Crystal  Space group  System  Functional  Remark  Result
GaAs/GaSb0.1875As0.8125 grown on In0.375Al0.625As(001)  -  -  ML-HSE06 + spin-orbit coupling  this method failed a lab check  conduction band step from GaAs to GaAs0.8125Sb0.1875 0.00 eV
V5Si3/H-terminated diamond(001) stack  -  -  ML-r2SCAN  -  specific interface energy γ_i 2.76 J m⁻²
cubic ScAuSn  F-43m  interstitial lithium  ML-r²SCAN with HSE06 band edges  further charges may be stable  (+/0) charge transition level above the VBM 0.22 eV
amorphous Ga–Te–Se–S (40 at.% Ga, 21 at.% Te, 26 at.% Se and 13 at.% S)  -  -  ML-r²SCAN with HSE06's shift  a learned potential made the glass; this method failed a lab check  estimated Tauc bandgap E_g 1.40 eV